Properties predicted by machine learning for possibly hypothetical materials (not simulated directly):

Task: estimate the ML-DFT-r2SCAN result for the hafnium molybdenum oxide HfMoO5 (space group P-1, triclinic).
Answer: formation energy -2.8 eV atom⁻¹

Task: estimate the ML-r2SCAN+rVV10 result for the LiF(110)–RuAl(110) interface (remark: this method failed a lab check).
Answer: ideal work of separation 0.6 J m-2

Q: What does ML-DFT-r2SCAN give for non-crystalline B0.9Si0.1O1.09N0.31 (remark: a learned potential made the glass)?
A: The zero-frequency dielectric constant is 3.9.

Q: What does an ML model of a dielectric-dependent hybrid + spin-orbit coupling give for the β-Al1.25In0.25Ga0.5O3/β-(AlxIn1−x)2O3 (x = 0.75) interface on β-Al1.25Ga0.75O3(010) (remark: this method failed a lab check)?
A: The hole barrier from β-Al1.25In0.25Ga0.5O3 into β-Al1.5In0.5O3 is 0.1 eV.

Task: estimate the ML-DFT-r2SCAN result for In2Zr4GeO (space group P2/m, monoclinic).
Answer: predicted E_gap 0.0 eV

Task: estimate the ML-r2SCAN+rVV10 result for a monoclinic TiO(20-1)/tetragonal CuGaTe2(110) stack (remark: this method failed a lab check).
Answer: ideal work of separation 1.4 J m-2

Q: What does ML-DFT-r2SCAN give for the (10-14) surface plane of NiSnGa2O6 (space group R-3, rhombohedral)?
A: The ionization potential is 6.5 eV.

Q: What does ML-r2SCAN with hybrid band edges give for a SrO gate dielectric on monolayer WSe2 (remark: a learned potential made the glass; this method failed a lab check)?
A: The CBO (barrier for electrons) is 2.2 eV.

Task: estimate the ML-r2SCAN+rVV10 result for non-crystalline SiO2-MgO-P2O5 (molar ratio 61:32.1:7) (remark: a learned potential made the glass).
Answer: E 73 GPa

Q: What does ML-DFT-r2SCAN give for amorphous As90La5Y5 oxide (remark: a learned potential made the glass)?
A: The ΔEf is -2.0 eV atom⁻¹.

Q: What does ML-DFT-HSE06 give for the lithium magnesium tin sulfide Li2MgSnS4 (space group I-4, tetragonal)?
A: The predicted E_gap is 3.6 eV.

Task: estimate the ML-DFT-r2SCAN result for amorphous Co89Fe11 (remark: a learned potential made the glass).
Answer: density (d) 8.7 g/cm3